Surrogate-model predictions

The 1NN complex of the Si monovacancy with an interstitial Na atom in sinoite (Si2N2O) was studied in estimated HSE06 (remark: shallow levels aren't counted), where its ε(0/-1) above the valence band maximum equals 1.63 eV.
Within ML-HSE06, As_i, q = -1 in 4H-SiC is found to have a rate-limiting migration barrier of 1.67 eV.